Provenance: each value below was estimated by a machine-learned model emulating the named method, and none was calculated or measured. Some random noise has been added.

Entry for an extra B atom between lattice sites with an interstitial W atom as its nearest neighbour in zinc-blende GaAs: surrogate HSE06 pairing energy (isolated neutral defects minus neutral pair, positive if bound) = 2.2 eV.
For an interstitial Sc atom placed at the In-on-Si(110) interface (remark: an idealized interface), surrogate r2SCAN gives the segregation energy (dopant energy at the best interface site minus that inside the semiconductor) as -2.4 eV.
If surrogate HSE06 is used for the nearest-neighbour configuration of substitutional Hf on the Ge site and one F atom in place of a host O atom in rutile GeO2, the resulting defect binding energy (pair and separate parts all uncharged, positive means bound) is 1.3 eV.
Turning to a layer of Tl(0001) on a substrate of B-ended TaB2(0001) (aluminium diboride structure) with Cl at a coverage of 1.29 ML sandwiched between them (remark: this method has passed no lab check, and failed one on pairs that react), the surrogate r2SCAN+rVV10 relaxed separation work (lower of the values for leaving the impurity on the film or on the substrate) amounts to 0.41 J/m2.
When Cd occupying one Al site adjacent to a single Au atom replacing Al in θ-Al2O3 is treated with surrogate HSE06, the pair stabilization energy (energy saved by combining two neutral defects into a neutral complex) is 1.2 eV.
For a film of Sc(0001) on Si2N2O(110) (sinoite structure) with a sheet density of 1.3e15 N atoms per cm² at the interface (remark: not checked against measurements), surrogate r2SCAN gives the relaxed work of separation as 2.0 J/m².
For SiGe, ordered as zinc blende (the real alloy is random) containing W occupying one Ge site and Li at an interstitial site as nearest neighbours, we find the surrogate HSE06 defect binding energy (pair and separate parts all uncharged, positive means bound) to be 1.46 eV.
Method: surrogate r2SCAN; property: segregation energy per dopant atom; structure: Ga on the Si sublattice at the interface between NiGe and SiGe(001) (remark: an idealized interface); value: about -0.3 eV.
With surrogate r2SCAN, the interfacial dopant segregation energy for the ScZn12/Si(111) heterointerface hosting an extra Pd atom between lattice sites (remark: an idealized interface) is about -2.0 eV.
Q: What is the surrogate HSE06 neutral complex binding energy for In on the Y sublattice paired with Pt at an interstitial site at nearest-neighbour distance in bixbyite Y2O3? A: 1.5 eV.
We consider substitutional As at the interface between ErSi and Si(110) (remark: an idealized interface), for which the surrogate r2SCAN dopant segregation energy (best interface site relative to the semiconductor interior, negative if the interface is preferred) is -1.2 eV.
Within surrogate HSE06, the pairwise binding energy for the Al interstitial next to a substitutional Pd atom in Ge (remark: all defects neutral) comes to about 2.9 eV.
